Surrogate-model predictions

- hexagonal BN, Sr on B's site next to interstitial Be: ML-predicted HSE06 (remark: shallow levels aren't counted) (0/-1) level measured from the valence band maximum 4.41 eV
- wurtzite GaN, Hf_Ga substitutional defect adjacent to Cu substituting for Ga: estimated HSE06 (remark: shallow levels aren't counted) ε(0/-1) referenced to the valence band edge 1.27 eV